A fitted model's guesses for possibly hypothetical materials.

Formula; Symmetry; System; Functional; Remark; Result
Na(110) on TiSi-ended Ti5Si3(0001) (Mn5Si3 structure); -; -; ML-r²SCAN+rVV10; this method failed a lab check; work of separation 1.14 J/m²
amorphous Nb oxynitride with 63% N; -; -; ML-r2SCAN; a learned potential made the glass; static dielectric constant 32.9
MgSnO6; P31m; neutral O vacancy, O-rich; ML-r2SCAN; -; formation energy 0.18 eV
amorphous SiO2/HfO2 gate stack with 75% Mo–25% In oxide dipole layer; -; -; ML-r2SCAN; "a learned potential made the glass; this method failed a lab check; the HfO2 is largely crystalline"; threshold shift -0.233 V
amorphous Zn0.46Sn0.43W0.11Ox; -; -; ML-r2SCAN; a learned potential made the glass; static dielectric constant 15.1
P6/mmm YSi2(10-10) on I-42d MgGeP2(001); -; -; ML-r²SCAN+rVV10 with HSE06 band edges; this method failed a lab check; electron barrier 1.11 eV
amorphous W–Si–S (63 at.% W, 16 at.% Si and 21 at.% S); -; -; ML-r²SCAN+rVV10; a learned potential made the glass; formation energy 0.05 eV/atom
Ta (110) on top of B-terminated ReB2 (0001); -; -; ML-r²SCAN+rVV10; this method failed a lab check; work of separation 5.27 J/m²
(01-1)-oriented SrZnCoP2O8 surface; No. 2; -; ML-r²SCAN+U; -; ionization energy 6.38 eV
amorphous Ga–Sb–Te (11 at.% Ga, 20 at.% Sb and 69 at.% Te); -; -; ML-HSE06; a learned potential made the glass; predicted gap without tail states 1.23 eV
AlBi3Se6; No. 36; vacancy on the Bi sublattice (V_Bi); ML-HSE06; further charges may be stable; transition level above valence band (+1/0) 0.52 eV
amorphous Al–P (72 at.% Al and 28 at.% P, ρ = 2.372 g/cm³); -; -; ML-r²SCAN+rVV10; a learned potential made the glass; formation energy -0.20 eV/atom
Pd (111) contact to 1L-GeS; -; -; ML-r²SCAN+rVV10; -; unrelaxed work of separation 2.32 J/m²
N2Pd3CuGe4; No. 115; -; ML-r2SCAN; -; bulk modulus 148 GPa
Ca2Co2In3Zn; Cm; -; ML-r2SCAN; -; bulk modulus 56 GPa
In2BiO3F3; No. 57; -; ML-r²SCAN+rVV10; -; mean electron effective mass 0.48 m_e